Ag4PbI3Br3 [I-4m2] was studied in ML-HSE06+D3, where its predicted band gap equals 2.9 eV.

NaCuThPt3 [R3] was studied in ML-HSE, where its predicted band gap equals 0.0 eV.

Within ML-HSE, CdZnBe3Se3S2 [Cmc21] is found to have a predicted band gap of 3.7 eV.

hexagonal YSnH (yttrium tin hydride) [P-6m2, No. 187] was studied in ML-HSE, where its predicted band gap equals 0.0 eV.

cubic Ti-Pt-Al compound TiPtAl [F-43m, No. 216] was studied in ML-HSE, where its predicted band gap equals 0.0 eV.

Within ML-DD-r2SCANH with spin-orbit coupling, monoclinic LiAg2AsO4 [Cm, No. 8] is found to have a predicted band gap of 3.0 eV.

tetragonal Y2Bi3As2Pd10Au [I4/mmm, No. 139] was studied in ML-HSE, where its predicted band gap equals 0.0 eV.

Within ML-HSE, monoclinic PbIrF5 (lead iridium fluoride) [C2/c, No. 15] is found to have a predicted band gap of 3.0 eV.

Within ML-HSE, monoclinic Sr2LaBiO6 (strontium lanthanum bismuth oxide) [C2/m, No. 12] is found to have a predicted band gap of 3.5 eV.

Within ML-HSE, monoclinic Ti7Cu2Te4Mo3Se12 [Cm, No. 8] is found to have a predicted band gap of 0.4 eV.

orthorhombic Li6Sc2Sb3PO16 [I222, No. 23] was studied in ML-DD-r2SCANH with spin-orbit coupling, where its predicted band gap equals 6.5 eV.

cubic LiFeAl4O8 (lithium iron aluminum oxide) [F-43m, No. 216] was studied in ML-HSE, where its predicted band gap equals 4.1 eV.